Estimates, from a fitted model

For each compound: ML-estimated band gap [eV]; ML-estimated volume per atom [Å³ per atom]
Ge3Nb1.99Re0.01O8: 2.3, 14.43
MnSe0.1O1.9: 1.9, 10.91
Bi0.7Dy0.3VO4: 2.6, 13.83
Ca2TeBr2O3: 4.3, 21.6
PdCdGeSe4: 1.4, 24.7
Be2.91Ba0.09N2: 3.5, 7.65
CoMnMg3O6: 2.0, 9.81
BiOBr0.72I0.28: 2.0, 22.0